{"formula": "α-Ta", "case": "isolated Sn solute atom", "xc": "ML-r2SCAN meta-GGA", "enthalpy of dissolution of the solute from its elemental form [eV]": -0.36}
{"formula": "Ru", "sg": "#194", "case": "isolated Al solute atom", "xc": "ML-r2SCAN meta-GGA", "enthalpy of dissolution of the solute from its elemental form [eV]": -0.64}